Estimates from a network trained on simulations:

* orthorhombic Sr2PdCuAl4 (Amm2), (013) surface plane: ML-DFT (r2SCAN) work function 3.5 eV